compound & space group & theory & result \\
\hline
FeCoPt2 & Pmm2 & ML-r2SCAN meta-GGA & plasma energy 6.21 eV \\
Y5Mg2Ga2Cu3Si2 & P-31m & ML-r2SCAN meta-GGA & plasma energy 2.53 eV \\
IrLa$_4$AsSe$_2$ & P2/m, monoclinic & ML-r2SCAN+rVV10 & plasma energy 2.36 eV \\
Ni$_2$Mn$_2$Li & I4/mmm, tetragonal & ML-r2SCAN meta-GGA & plasma energy 3.59 eV \\
Y3Mg3Zn2Cu2Ni2 & P4/mmm & ML-r2SCAN meta-GGA & plasma energy 4.46 eV \\
POFe & P3m1, trigonal & ML-r2SCAN+rVV10 & plasma energy 3.50 eV \\
In$_{21}$ZnAl$_3$Zr$_9$Sr$_2$ & P6$_3$/mmc, hexagonal & ML-r2SCAN meta-GGA & plasma energy 2.47 eV \\
Au$_7$Rh$_2$Cd$_{17}$Tb$_3$K$_7$ & I4/mmm, tetragonal & an ML model of the bands' velocities (r2SCAN, with PBEsol's spin-orbit correction) & unscreened plasma frequency ω$_p$ from the r²SCAN functional 2.77 eV \\
In$_3$CdCa$_4$ & I4/mmm, tetragonal & ML-r2SCAN meta-GGA & plasma energy 5.29 eV \\
LaOsGeSi & Cmcm & ML-r2SCAN meta-GGA & plasma energy 3.88 eV \\
Al$_7$Nb$_{12}$Hf$_2$C$_{13}$ & P4/mmm, tetragonal & ML-r2SCAN, from the Fermi surface & average unscreened plasma frequency 2.99 eV \\
MgAlNiCu & F-43m & ML-r2SCAN meta-GGA & plasma energy 7.63 eV \\